Estimates, from a fitted model

# ML-estimated C_12 [GPa]; ML-estimated volume per atom [Å³]
LiN | 32.0 9.28
Dy$_2$SeS$_2$ | 39.6 25.0
Fe$_{0.77}$Cr$_{0.23}$ | 104 11.76
Cs$_5$K$_2$In$_2$AgCl$_{14}$ | 13.3 31.6
ReP$_2$ | 105 14.45
NaCa$_{0.16}$Sr$_{3.84}$B$_3$N$_6$ | 39.1 15.24
MgTa$_2$Pb$_3$O$_9$ | 80 13.38
NaH$_{0.6}$F$_{0.4}$ | 20.2 13.60
TeMoRu$_{12}$O$_{22}$ | 177 10.69
Cs$_2$AgInI$_6$ | 13.7 41.9
Tl$_4$ZnO$_7$ | 111 13.73
Ta3Te | 114 18.28